Estimates, from a fitted model

Columns: ML-estimated bandgap [eV]; ML-estimated Debye temperature θ_D [K]; ML-estimated highest Raman-active frequency [cm⁻¹]; ML-estimated tensile modulus [gigapascals]; ML-estimated bulk modulus [gigapascals]
PbTe0.6Se0.4 = 0.23 166 43.8 63 45.5
Zn0.96Ca0.04O = 3.28 413 568 110 136
La6GeSe10 = 1.76 241 227 77 64
TlMgAs3O9 = 4.24 362 951 90 55
Ba2ScInTe5 = 1.23 178 237 43 31.9
Zr0.348Ir0.232Rh0.36Se2 = 0.90 218 277 69 52
RbTiP0.7V0.3O5 = 2.97 466 1141 130 85
Sn3P4 = 0.87 287 343 77 47.1
Ni0.9Cu1.1O = 1.41 312 521 100 131
BiBa2AsSe5 = 1.20 190 237 49 37.2
La2PCoO6 = 2.49 427 881 150 139
Sr2HgTe3 (Cmc2_1) = 1.53 162 159 42 34.3
Y0.91Al0.09N = 2.05 559 519 260 169
C6CrK3Sb6 = 1.27 189 1204 31 24.9
NaInS1.73Se0.27 = 2.83 277 303 62 44.6
WS1.96Te0.04 = 1.99 252 450 100 58
Si0.7Ga0.3 (Cmcm) = 0.87 438 446 120 78
Sr2S6Fe7 = 0.62 316 366 90 68
FeMnSeO = 1.80 256 509 76 65
CdCu2GeS2Se2 = 1.69 255 360 68 70
InTl1.71Ag0.04Sc5.75S11 = 1.86 293 384 80 66
Cs6Bi4S9 = 1.62 138 316 25 18.3
AgYbAs2S6 = 1.50 216 406 43 35.3
NbNdMg2O6 = 4.07 516 780 200 148
Bi0.96Y0.04FeO3 = 2.28 320 651 110 111
Ge2Sm2S2Te3 = 0.77 216 292 60 51
Ba0.99La0.01SnO3 = 3.30 519 661 250 170
Cr2SeI2O11 = 2.59 335 916 80 52
Ge0.85Sn0.15 = 0.40 321 286 100 71
HgAlK3S4 = 2.92 197 468 29 25.6
Sr3BPS7 = 3.15 276 850 50 40.7
SrC6N8 = 4.79 315 2351 33 27.3